# Properties predicted by machine learning for real and hypothetical materials (not first-principles results)

Calculations on Fe3NiPt2 in P4/mmm, tetragonal with ML-r2SCAN, quasi-harmonic to first order yield a mean linear thermal expansion at 300 K by r2SCAN of 11 10⁻⁶/K.
Calculations on a TiTa2Sb(100) slab in Ama2, orthorhombic with ML-DFT (r2SCAN) yield a surface energy of 1.9 J/m².
With ML-HSE06 with spin-orbit coupling where it matters, over all directions, we obtain for MgGa2O4 in Pnma, orthorhombic a mean electron mass of 0.3 electron masses.
With ML-DFT (r2SCAN), we obtain for a FeCo2Re(20-21) slab in P-62m, hexagonal a surface energy of 2.8 J/m².
Calculations on SeO3 in Ama2 with ML-r2SCAN+rVV10 yield a mean electron mass of 0.7 electron masses.
Calculations on Sr_i in Sr2SnO4 in I4/mmm, tetragonal (in the growth that favours it most) with ML-r2SCAN with HSE06 band edges (remark: further charges may be stable) yield a formation energy with Fermi level in mid gap of 2.2 eV.
With ML-DFT (r2SCAN), we obtain for La2O3–Nb2O5–HfO2 glass (66 mol% La2O3, 28.2 mol% Nb2O5, 5.8 mol% HfO2) (remark: a learned potential made the glass) a static dielectric constant of 24.
Calculations on Pb_Bi in Bi2O2(CrO4) in C2/c, monoclinic (in the growth that favours it most) with ML-r2SCAN with HSE06 band edges (remark: further charges may be stable) yield a formation energy with Fermi level in mid gap of 0.6 eV.
Calculations on Ag_i in In4As3P in Pmm2, orthorhombic with an ML model of the study of a defect (r2SCAN+rVV10, against HSE06's band edges) (remark: further charges may be stable) yield a defect's formation energy in mid-gap, under the growth that favours it of 1.1 eV.
Calculations on v_Ni[0] in VNiIr2 in I4/mmm, tetragonal (Ni-rich) with ML-DFT (r2SCAN) yield a defect formation energy of 2.1 eV.
With ML-DFT (r2SCAN), we obtain for Sr2Zn3P4S4O27 in P-31c, trigonal a mean electron mass of 0.6 electron masses.
With ML-r2SCAN with HSE06's shift, we obtain for amorphous Ge25Se64S11 (remark: a learned potential made the glass; this method failed a lab check) an estimated Tauc gap of 1.8 eV.
With ML-DFT (r2SCAN), we obtain for non-crystalline Fe82Al4B14 (at.%) (remark: a learned potential made the glass) a density of 7.2 g/cm³.
Calculations on Si0.94Sc0.06O1.36N0.41 glass with ML-DFT (r2SCAN) (remark: a learned potential made the glass) yield an estimated gap with tail states of 3.5 eV.
With ML-r2SCAN+rVV10 with HSE06 band edges, we obtain for Cu3Au (111) on β-gallia-structured Al2O3 (100) an electron barrier of 3.0 eV.
With ML-r2SCAN with hybrid band edges, we obtain for the MoS2 monolayer–amorphous SiN0.19O1.71 interface (remark: a learned potential made the glass; this method failed a lab check) an electron barrier of 3.0 eV.
With ML-r2SCAN+rVV10 with HSE06 band edges, we obtain for orthorhombic LiC (101)/tetragonal MgTa2O6 (100) a valence offset (film less substrate) of 1.2 eV.
Calculations on the amorphous Al2O3–Zn3Fe interface with ML-DFT (r2SCAN) (remark: a learned potential made the glass; this method failed a lab check) yield an effective work function of 3.8 eV.
With ML-DFT (r2SCAN), we obtain for the (101) surface of Cs3Li6Ca6Sb2P3 in P1 a surface energy of 0.4 J/m².
With ML-HSE06 with spin–orbit coupling, we obtain for the Mg0.75Zn0.25S/ZnSe0.625S0.375 heterojunction grown on AlAs(001) (remark: this method failed a lab check) an electron barrier from the first layer into the second of -0.4 eV.
With ML-DFT (r2SCAN), we obtain for NdThMnWO8 in Fd-3m, cubic an energy of formation of -3.0 eV per atom.
Calculations on orthorhombic CaBr2 (110)/tetragonal Ba2ZrS4 (001) with ML-r2SCAN+rVV10 with HSE06 band edges yield a valence offset (film less substrate) of -1.5 eV.
With ML-DFT (r2SCAN), we obtain for Ir in Ru at 600 K a free energy of segregation to grain boundaries of -0.2 eV.
Calculations on cubic YP (100)/cubic LaRu2 (111) with ML-r2SCAN+rVV10 (remark: this method failed a lab check) yield a work of separation of 1.8 J/m².